Estimates, from a fitted model

Columns: ML-estimated a lattice parameter [Å]; ML-estimated Debye temperature [K]; ML-estimated formation enthalpy [eV per atom]; ML-estimated volume per atom [Å³]; ML-estimated melting point [K]
Sr$_2$NbVO$_6$ (I4/mmm, No. 139) | 4.68 491 -3.12 12.4 2393
Fd-3m Fe1.35Co1.65O4 | 8.0 525 -1.55 10.1 1806
Fd-3m Hf2GeN4 | 8.8 477 -1.23 12.0 2125
Fe$_{2.56}$Al$_{0.2522}$Ga$_{0.0078}$O$_4$ (Fd-3m, No. 227) | 8.1 572 -1.85 10.3 1754
YC$_4$BrO$_{10}$ (P6$_2$22, No. 180) | 10.1 307 -1.69 16.6 891
I4/mmm Rb₂TmCl₄ | 5.76 172 -2.27 33 939
TaInHg (P6$_3$/mmc, No. 194) | 4.45 233 0.09 19.6 1313
P213 Hg6As4TeCl6 | 10.5 148 -0.51 26 610
Cs$_4$BeAs$_2$ (R-3m, No. 166) | 6.31 117 -0.53 42 860
P4/mbm Ti2Au5 | 6.14 227 -0.35 16.6 1520
EuCuPF (P4/nmm, No. 129) | 3.87 283 -1.99 16.6 1413
Fm-3m La3Si11Pt23 | 9.0 255 -0.87 16.1 1784
Cd$_{0.85}$Sb$_{0.15}$ (P6$_3$/mmc, No. 194) | 5.88 137 -0.01 24 524
YBrO (P4/nmm, No. 129) | 3.86 266 -3.31 20 1635
AgGdO$_2$ (R-3m, No. 166) | 3.56 258 -2.42 17.1 1995
TbNb$_3$O$_9$ (R-3, No. 148) | 7.1 473 -3.13 12.4 1853
Al$_7$B$_3$ (P6$_3$mc, No. 186) | 3.47 602 -0.07 13.0 1164
Ca$_{1.09}$Y$_{0.28}$F$_{1.91}$ (Fm-3m, No. 225) | 7.6 426 -3.77 15.9 1534
CaAs$_4$Os$_6$ (P-6m2, No. 187) | 6.6 316 -0.17 15.5 1898
P63/mmc Zr0.15Hf1.85SnC | 3.33 347 -0.84 17.1 2491
Ce$_3$InNa (Pm-3m, No. 221) | 6.5 152 -0.27 34 940
R-3m PdZnO2 | 3.17 391 -1.16 11.5 1558
Nb$_2$As$_{0.28}$S$_{0.72}$C (P6$_3$/mmc, No. 194) | 3.35 466 -0.89 13.8 2412
P4/mmm Dy5Al12Cd5Fe4Si6 | 6.6 367 -0.40 17.5 1318